V2PdBaO8 in C2/m, #12; ML-r²SCAN; electronic dielectric constant 4.85
a-Ge0.53Al0.31Si0.11Ga0.05O1.82; ML-r2SCAN+rVV10 (remark: a learned potential made the glass); formation energy E_f -2.26 eV atom⁻¹